Estimates for ideal, clean interfaces

I4/mcm BaTe2(100) on R-3c MgCO3(10-14) | ML-r²SCAN+rVV10 | work of separation per unit area 0.4 J m-2
Pm-3m CoGa(111) on Pnma ZrGe(001) | ML-r²SCAN+rVV10 | work of separation per unit area 4 J m-2
Fd-3m Ca2Nb2O7(110) on F-43m GaP(110) | ML-r²SCAN+rVV10 | work of separation per unit area 0.8 J m-2
Fm-3m Cu(111) on Fm-3m RbI(100) | ML-r²SCAN+rVV10 (remark: this method failed a lab check: work of separation) | work of separation per unit area 0.4 J m-2
I4/mcm Ta2Si(112) on R-3m Y2C(10-14) | ML-r²SCAN+rVV10 | work of separation per unit area 2.5 J m-2
Sc(0001) deposited on CaF2(111) | ML-r²SCAN+rVV10 (remark: this method failed a lab check: a work of adhesion's change between two substrates) | interface separation energy 0.8 J m-2
P-3m1 Ni2In3(0001) on Pmmn Cu3Al(100) | ML-r²SCAN+rVV10 | work of separation per unit area 2.1 J m-2
P42/mnm MoO2(100) on C2/c Pd5B2(201) | ML-r²SCAN+rVV10 | work of separation per unit area 1.5 J m-2
Pbam Y4C5(010) on Cmcm InPO4(010) | ML-r²SCAN+rVV10 (remark: this method failed a lab check: work of separation) | work of separation per unit area 2.9 J m-2
Fm-3m Ir(100) on F-43m InSb(110) | ML-r²SCAN+rVV10 (remark: this method failed a lab check: work of separation) | work of separation per unit area 3.1 J m-2
Pm-3m PrCd(110) on R-3m B13C2(01-15) | ML-r²SCAN+rVV10 | work of separation per unit area 3.1 J m-2
Fm-3m HgPo(100) on Cmcm HfSi2(010) | ML-r²SCAN+rVV10 | work of separation per unit area 2.3 J m-2
R-3m Pt3Te4(0001) on R-3m Th3N4(0001) | ML-r²SCAN+rVV10 (remark: this method failed a lab check: work of separation) | work of separation per unit area 0.8 J m-2
P6/mmm TaB2(10-11) on Im-3m Ra(110) | ML-r²SCAN+rVV10 | work of separation per unit area 1.6 J m-2
Pm-3m PdCu3(110) on Cmc21 Ge2ON2(110) | ML-r²SCAN+rVV10 (remark: this method failed a lab check: work of separation) | work of separation per unit area 2 J m-2
Fm-3m Au(111) on P63/mcm Hf5Al3N(0001) | ML-r²SCAN+rVV10 | work of separation per unit area 3.7 J m-2
Pmmn TaNi3(001) on Im-3m Mo(110) | ML-r²SCAN+rVV10 | work of separation per unit area 4.9 J m-2
P42/mmc PtS(001) on Fm-3m SrO(100) | ML-r²SCAN+rVV10 | work of separation per unit area 0.5 J m-2
RuAl(110) deposited on PtCoO2(01−12) | ML-r²SCAN+rVV10 (remark: this method has passed no lab check, and failed one on pairs that react) | interface separation energy 3 J m-2
Cmcm SnSe(111) on R-3m Bi2Te2S(0001) | ML-r²SCAN+rVV10 | work of separation per unit area 0.3 J m-2
I4/mmm HfH2(101) on P6/mmm LaGa2(10-12) | ML-r²SCAN+rVV10 | work of separation per unit area 1.7 J m-2
F-43m NiMnSb(100) on Cmcm YSi(111) | ML-r²SCAN+rVV10 | work of separation per unit area 2.5 J m-2
Pm-3m Ni3Ge(110) on Fd-3m Bi2Ir2O7(110) | ML-r²SCAN+rVV10 | work of separation per unit area 3.1 J m-2
Imma BaAg2(011) on Pnma SrIn2O4(100) | ML-r²SCAN+rVV10 (remark: this method failed a lab check: work of separation) | work of separation per unit area 2.1 J m-2